Estimated by a model fitted to DFT

Task: estimate the estimated HSE06 result for a carbon vacancy defect neighboring a copper interstitial in beta-silicon carbide.
Answer: binding energy for Vac_C^+2 + Cu_i^+1 ⇌ (Vac_C-Cu_i)^+3 (energy released on pairing) 0.2 eV

Q: What does estimated HSE06 give for substitutional tellurium neighboring substitutional vanadium in carbon (Fd-3m, #227)?
A: The binding energy for Te_C^0 + vanadium_C^-1 ⇌ (Te_C-vanadium_C)^-1 (energy released on pairing) is 1.96 eV.

Q: What does estimated HSE06 give for substitutional nitrogen neighboring a manganese interstitial in diamond cubic silicon?
A: The binding energy for neutral pair from neutral constituents (energy released on pairing) is 2.29 eV.

Q: What does estimated HSE06 give for copper incorporated on the tin sublattice neighboring a tin vacancy defect in rutile stannic oxide?
A: The binding energy for Cu_Sn^0 + Vac_Sn^0 ⇌ (Cu_Sn-Vac_Sn)^0 (energy released on pairing) is 1.96 eV.

Q: What does surrogate HSE06 give for carbon incorporated on the nitrogen sublattice neighboring chlorine incorporated on the nitrogen sublattice in h-boron nitride (P63/mmc, #194)?
A: The binding energy for C_N^0 + Cl_N^+2 ⇌ (C_N-Cl_N)^+2 (energy released on pairing) is 0.21 eV.

Q: What does ML-predicted HSE06 give for phosphorus incorporated on the oxygen sublattice neighboring strontium incorporated on the aluminum sublattice in α-aluminium oxide (R-3c, #167)?
A: The binding energy for P_O^+4 + Sr_Al^0 ⇌ (P_O-Sr_Al)^+4 (energy released on pairing) is 4.43 eV.

Q: What does surrogate HSE06 give for a beryllium interstitial neighboring a sodium interstitial in rocksalt magnesia?
A: The binding energy for Fermi energy at mid-gap (energy released on pairing) is -0.69 eV.

Task: estimate the estimated HSE06 result for lanthanum incorporated on the zirconium sublattice neighboring molybdenum incorporated on the zirconium sublattice in monoclinic zirconium oxide.
Answer: binding energy for neutral pair from neutral constituents (energy released on pairing) 2.9 eV

Task: estimate the ML-HSE06 result for phosphorus incorporated on the nitrogen sublattice neighboring zirconium incorporated on the gallium sublattice in wurtzite gallium(III) nitride (P63mc, #186).
Answer: binding energy for Fermi energy at mid-gap (energy released on pairing) -0.21 eV

Q: What does ML-HSE06 give for Br on Te's site next to O on Te's site in ZnTe (F-43m)?
A: The binding energy for neutral pair from neutral constituents (energy released on pairing) is 0.29 eV.

Task: estimate the estimated HSE06 result for lanthanum incorporated on the hafnium sublattice neighboring a zirconium vacancy defect in HZO (Pc, #7) (chemically ordered alloy).
Answer: binding energy for La_Hf^+1 + Vac_Zr^0 ⇌ (La_Hf-Vac_Zr)^+1 (energy released on pairing) 1.56 eV

Task: estimate the estimated HSE06 result for boron incorporated on the silicon sublattice neighboring a sodium interstitial in zincblende SiGe (chemically ordered alloy).
Answer: binding energy for B_Si^-1 + Na_i^+1 ⇌ (B_Si-Na_i)^0 (energy released on pairing) 0.34 eV

Task: estimate the ML-estimated HSE06 result for As on Zn's site next to Zn on Ga's site in InGaZnO4 (P2/m) (an ordered alloy).
Answer: binding energy for As_Zn^+3 + Zn_Ga^-1 ⇌ (As_Zn-Zn_Ga)^+2 (energy released on pairing) 1.15 eV

Task: estimate the surrogate HSE06 result for carbon incorporated on the gallium sublattice neighboring chlorine incorporated on the oxygen sublattice in monoclinic gallia.
Answer: binding energy for neutral pair from neutral constituents (energy released on pairing) 0.98 eV

Task: estimate the estimated HSE06 result for Na on Ca's site next to Zn on Ca's site in CaF2 (Fm-3m).
Answer: binding energy for neutral pair from neutral constituents (energy released on pairing) 0.64 eV

Q: What does ML-estimated HSE06 give for carbon incorporated on the oxygen sublattice neighboring magnesium incorporated on the yttrium sublattice in cubic yttrium(III) oxide?
A: The binding energy for C_O^+2 + Mg_Y^-1 ⇌ (C_O-Mg_Y)^+1 (energy released on pairing) is 1.82 eV.

Q: What does ML-HSE06 give for niobium incorporated on the gallium sublattice neighboring zirconium incorporated on the gallium sublattice in zincblende gallium antimonide (F-43m, #216)?
A: The binding energy for Nb_Ga^0 + Zr_Ga^+1 ⇌ (Nb_Ga-Zr_Ga)^+1 (energy released on pairing) is 0.09 eV.

Q: What does ML-predicted HSE06 give for N on O's site next to N on O's site in monoclinic HfO2 (P21/c)?
A: The binding energy for N_O^0 + N_O^+2 ⇌ (N_O-N_O)^+2 (energy released on pairing) is 3.17 eV.

Q: What does surrogate HSE06 give for Fe on Ga's site next to Hf on Ga's site in zinc-blende GaP (F-43m)?
A: The binding energy for Fe_Ga^-1 + Hf_Ga^+1 ⇌ (Fe_Ga-Hf_Ga)^0 (energy released on pairing) is 0.48 eV.

Task: estimate the ML-HSE06 result for aluminum incorporated on the zinc sublattice neighboring tantalum incorporated on the zinc sublattice in zincite (zinc(II) oxide).
Answer: binding energy for Fermi energy at mid-gap (energy released on pairing) -1.29 eV

Task: estimate the ML-HSE06 result for N on Al's site next to Zr on Al's site in wurtzite AlN (P63mc).
Answer: binding energy for neutral pair from neutral constituents (energy released on pairing) 2.97 eV

Task: estimate the surrogate HSE06 result for Ge on In's site next to Zn on In's site in zinc-blende InP (F-43m).
Answer: binding energy for Fermi energy at mid-gap (energy released on pairing) 0.28 eV

Task: estimate the ML-estimated HSE06 result for selenium incorporated on the nitrogen sublattice neighboring tin incorporated on the silicon sublattice in β-silicon nitride.
Answer: binding energy for neutral pair from neutral constituents (energy released on pairing) 0.82 eV

Q: What does surrogate HSE06 give for substitutional chromium neighboring a nitrogen interstitial in diamond-cubic germanium?
A: The binding energy for Cr_Ge^0 + N_i^+1 ⇌ (Cr_Ge-N_i)^+1 (energy released on pairing) is 0.64 eV.

Q: What does surrogate HSE06 give for carbon incorporated on the lanthanum sublattice neighboring carbon incorporated on the oxygen sublattice in hexagonal lanthanum(III) oxide (P-3m1, #164)?
A: The binding energy for C_La^+1 + C_O^+4 ⇌ (C_La-C_O)^+5 (energy released on pairing) is 2.81 eV.

Q: What does ML-HSE06 give for tin incorporated on the indium sublattice neighboring a nitrogen interstitial in CuAu-I ordered InGaAs2 (P-4m2, #115) (chemically ordered alloy)?
A: The binding energy for Fermi energy at the valence band edge (energy released on pairing) is -0.07 eV.